Estimates for ideal, clean interfaces

## I4/mmm TiAl3(112) on P63/mmc WB2(0001)
ML-r²SCAN+rVV10 results
work of separation: 4.5 J/m²

## Bi3Se4(0001)/KPrO2(10-14) interface
ML-r²SCAN+rVV10 results
remark: this method failed a lab check: work of separation
work of separation: 0.4 J/m²

## copper gallium sulfide (110)/ScAuSn(110) interface
ML-r²SCAN+rVV10 results
work of separation: 1.3 J/m²

## silver indium sulfide (101)/hafnium silicate (100) interface
ML-r²SCAN+rVV10 results
work of separation: 0.5 J/m²

## hexagonal gallium nitride (10-10)/calcium chromate (100) interface
ML-r²SCAN+rVV10 results
work of separation: 0.6 J/m²

## Pm(0001)/YZn(110) interface
ML-r²SCAN+rVV10 results
work of separation: 2.1 J/m²

## potassium(100)/YCuO2(11-22) interface
ML-r²SCAN+rVV10 results
remark: this method failed a lab check: work of separation
work of separation: 0.8 J/m²

## ruthenium(0001)/rock salt-type zirconium nitride (110)
ML-r²SCAN+rVV10 results
remark: this method has passed no lab check, and failed one on pairs that react
work of separation: 3.9 J/m²

## CuAu3(110)/NbPd3(001) interface
ML-r²SCAN+rVV10 results
work of separation: 3.8 J/m²

## I41/amd Mg2NF(101) on F-43m AlAs(110)
ML-r²SCAN+rVV10 results
work of separation: 1.4 J/m²

## cerium(001)/orthorhombic perovskite-type calcium titanate (001)
ML-r²SCAN+rVV10 results
remark: this method failed a lab check: a work of adhesion's change between two substrates
work of separation: 2 J/m²

## B13C2(01-12)/lanthanum chromite (100) interface
ML-r²SCAN+rVV10 results
remark: this method failed a lab check: work of separation
work of separation: 3.2 J/m²